1. In4Sn3O12 (space group P1), N on O's site, in the growth that favours it most: ML-r2SCAN with HSE06 band edges (remark: further charges may be stable) defect formation energy at mid-gap 2.7 eV
2. monoclinic MgAlTaO5 (space group C2/c), Ta vacancy (V_Ta), at the allowed chemical potentials that minimize its formation energy: ML-r2SCAN with HSE06 band edges (remark: further charges may be stable) defect formation energy at mid-gap 6.5 eV